Estimates for ideal, clean interfaces

{"formula": "hexagonal yttrium diboride (101̄0) on top of orthorhombic hafnium disilicide (021)", "xc": "ML-estimated r²SCAN+rVV10", "ideal work of separation [J/m^2]": 3.64}